Source of all values: a machine-learned model estimating the named method's output, not calculations or measurements. Some random noise has been added.

The neutral-pair binding energy obtained with ML-estimated HSE06 for orthorhombic Si2N2O containing the Zn interstitial and a single S atom replacing O as nearest neighbours is 0.5 eV.
The ML-estimated HSE06 result for the defect binding energy (pair and separate parts all uncharged, positive means bound) of the O interstitial and interstitial Na in adjacent positions in the fluorite CaF2 lattice is 4.98 eV.
Within the ML-estimated HSE06 approximation, the defect-defect binding energy for a single F atom replacing O as a nearest neighbour of the Ni interstitial in fluorite CeO2 (remark: all defects neutral) takes the value about 0.4 eV.
The ML-estimated HSE06 result for the pair dissociation energy (energy needed to split the neutral pair into isolated neutral defects) of the O monovacancy in GeO2 (P3121) after capturing an interstitial Fe atom is 1.7 eV.
For a system consisting of Sr at a site normally held by In directly beside an interstitial Ru atom in bixbyite In2O3 (remark: all defects neutral), the ML-estimated HSE06 pair binding energy is 3.3 eV.
The ML-estimated HSE06 binding energy for Si substituting for Se paired with a single Nb atom replacing Zn at nearest-neighbour distance in zinc-blende ZnSe (remark: all defects neutral) is about 3.5 eV.
The entry for interstitial Cr in the first coordination shell of an interstitial Cu atom in polar orthorhombic HfO2 records the ML-estimated HSE06 binding energy (drop in energy from two distant neutral defects to one neutral pair) as 0.2 eV.
ML-estimated HSE06 binding energy (energy released when two neutral defects form a neutral pair) for Pt at a site normally held by Ga in the first coordination shell of one C atom in place of a host Sb atom in zinc-blende GaSb: about -0.4 eV.
Within ML-estimated HSE06, the pair binding energy for a pair of adjacent defects in orthorhombic Si2N2O comprising a single Te atom replacing O and an interstitial Ru atom (remark: all defects neutral) comes to 0.84 eV.
The predicted association energy (energy released on pairing, with all species neutral) for C with a single Mn atom replacing C sitting right next to Y substituting for C, using ML-estimated HSE06, is 3.4 eV.
Note on monolayer MoSe2 containing an adsorbed B atom and an added Ti atom on top of the layer as nearest neighbours: neutral-state binding energy with ML-estimated HSE06 is about 2.3 eV.
When the F interstitial and the Co interstitial in adjacent positions in the InGaAs2 lattice is treated with ML-estimated HSE06, the binding energy (drop in energy from two distant neutral defects to one neutral pair) is 0.5 eV.
Checked the ML-estimated HSE06 neutral-pair binding energy (positive when the pair is more stable than its separate neutral parts) for SnO containing one B atom in place of a host Sn atom and one Cl atom in place of a host O atom as nearest neighbours and got about -0.52 eV.
Density functional theory with ML-estimated HSE06 puts the pair binding energy (neutral charge states, negative if unbound) for C at a site normally held by As and the Cd_Ga substitutional defect in adjacent positions in the GaAs (F-43m) lattice at 0.5 eV.
